All values below are estimates from a machine-learned model of what the named method would give, not calculations or measurements. Some random noise has been added.

Next is WB(112) covered first with S at 5.2 atoms per nm² and then with Cr(110) (remark: not checked against measurements), where ML-DFT-r2SCAN puts the relaxed work of adhesion at about 1.9 J/m2.
ML-DFT-HSE06 binding energy (positive if they attract) (between neutral defects) for the Ti_Ga–F_i pair in zinc-blende gallium arsenide: about 2.3 eV.
With the ML-DFT-r2SCAN functional, the relaxed separation work (lower of the values for leaving the impurity on the film or on the substrate) for the Al(111)/Ti-terminated Ti5Si3(0001) interface with Ti at 0.57 monolayer coverage (remark: not checked against measurements) works out to about 3.4 J/m2.
If ML-r2SCAN+rVV10 is used for the W(110)/B-terminated ScB2(11-21) interface with F impurities at 4.8e14 cm⁻² (remark: this method has passed no lab check, and failed one on pairs that react), the resulting relaxed separation energy per unit area is 2.7 J/m2.
According to ML-DFT-HSE06, the binding energy (positive if they attract) (between neutral defects) for the Be_Si-Cr_i complex in silicon-I equals 2.38 eV.
Here the binding energy (positive if they attract) (between neutral defects) for a defect pair of oxygen at an interstitial site and chlorine at an interstitial site in zinc-blende GaAs (F-43m) is given by ML-DFT-HSE06 as 0.8 eV.
We consider Ni(001) on SrO-terminated SrTiO3(001) with 1/4 ML of H between them (remark: not checked against measurements), for which the ML-DFT-r2SCAN relaxed adhesion energy (work per area to split the interface, minimized over which surface keeps the impurity) is 0.6 J/m2.
For the (Sn$_{Si}$–Au$_{i}$) defect complex in diamond cubic Si, the association energy (neutral defects, positive = bound) at the ML-DFT-HSE06 level of theory is about 0.3 eV.
